Q: What does ML-r2SCAN give for BrLi5O6 in C2/m?
A: The shear modulus G is 56 GPa.

Task: estimate the ML-r2SCAN result for Ca2Ga2Ho2S2Se5 in Cc.
Answer: r2SCAN electronic dielectric constant 6.76

Q: What does ML-HSE06 give for amorphous silicon strontium lanthanum oxide (Si0.6Sr0.32La0.08O1.64) (remark: a learned potential made the glass)?
A: The predicted band gap including tail states is 5.52 eV.

Task: estimate the ML-HSE06 result for AgGa4Se6Si3Zn in Cc.
Answer: optical dielectric constant 8.8

Task: estimate the ML model of a dielectric-dependent hybrid + SOC result for β-AlGaO3/β-In0.25Ga1.75O3 on β-Al0.5Ga1.5O3(010) (remark: this method failed a lab check).
Answer: Ev(β-AlGaO3) - Ev(β-In0.25Ga1.75O3) 0.00 eV

Q: What does ML-r2SCAN, quasi-harmonic to first order give for Mg2HfO4 in C2/m?
A: The mean linear thermal expansion coefficient at room temperature from r2SCAN is 6.9 ppm/K.

Task: estimate the ML-r2SCAN result for a crystalline Ti3WC4 gate electrode on amorphous HfSiO4 (remark: a learned potential made the glass).
Answer: work of separation with slabs frozen at the interface geometry 0.91 J m-2

Q: What does ML-r2SCAN+rVV10 give for Cd(0001) on LaB6(111) (calcium hexaboride structure) (remark: this method failed a lab check)?
A: The W_sep is 0.88 J m-2.

Task: estimate the ML-r2SCAN result for amorphous Si27.4Sc6.1Y4.6O43.9N18 (remark: a learned potential made the glass).
Answer: energy of formation per atom -2.53 eV/atom

Task: estimate the ML-r2SCAN result for the (010) surface of Lu3Si2B12 in Cmmm.
Answer: surface energy γ 1.62 J m-2

Task: estimate the ML-r2SCAN result for Zr-Co-Ti glass (32 at.% Co and 15 at.% Ti, balance Zr) (remark: a learned potential made the glass).
Answer: volumetric mass density 6.91 g/cc

Task: estimate the ML-HSE06 result for the (111) surface of BaV2O6 in C2/m (from the bulk band edges).
Answer: valence band maximum below the vacuum level 8.44 eV

Task: estimate the ML-r2SCAN result for Bi2MnNb2O9 in Cmc21.
Answer: optical dielectric constant 5.76

Q: What does ML-DD-r2SCANH with spin-orbit coupling give for Nb7O32ReSm4 in P1 (remark: 4f levels left out)?
A: The predicted VBM–CBM gap is 4.25 eV.

Q: What does ML-r2SCAN give for BaHf4N6 in Cmcm?
A: The CBM effective mass is 0.70 mₑ.

Q: What does ML-r2SCAN give for amorphous Zr49Bi30Mg21 oxide (remark: a learned potential made the glass)?
A: The static dielectric constant ε0 is 23.0.

Task: estimate the ML-r2SCAN result for AsF12In2Ni in Aea2 (remark: without LO-TO splitting).
Answer: maximum zone-center phonon frequency (no LO-TO splitting) 696 cm⁻¹

Q: What does ML-RPBE give for CdGa3Sr(105) in I-4m2?
A: The surface energy γ is 0.63 J m-2.

Task: estimate the ML-r2SCAN result for an isolated Hf impurity in gallium (Ga) in P63/mmc.
Answer: heat of solution ΔH_sol from the pure element -0.73 eV

Q: What does ML-r2SCAN give for the interface between Er5Si3 and Si(110), with N segregated at the interface?
A: The interfacial energy is -0.24 J m-2.

Task: estimate the ML-r2SCAN+rVV10 with HSE06 band edges result for Cu(111) on In2O3(11−20) (corundum type).
Answer: electron barrier height -0.39 eV

Q: What does ML-r2SCAN+rVV10 with HSE06 band edges give for the CsCl(100)/BaSiO3(001) heterojunction?
A: The Ev(CsCl) - Ev(BaSiO3) is -0.65 eV.

Task: estimate the ML-HSE06 result for AlCuGeSe4 in I-4.
Answer: predicted VBM–CBM gap 2.04 eV

Q: What does ML-r2SCAN give for AsBeK(301) in Pnma?
A: The valence band maximum below the vacuum level is 3.47 eV.